Approximate values from a learned model for possibly hypothetical materials

amorphous Er2S3/GaN stack; ML-r2SCAN with hybrid band edges (remark: a learned potential made the glass; this method failed a lab check; 4f levels left out); CBO (Er2S3 minus GaN) 0.88 eV
amorphous GaN/MoSe2 monolayer stack; ML-r2SCAN with hybrid band edges (remark: a learned potential made the glass; this method failed a lab check); CBO (GaN minus MoSe2) 0.27 eV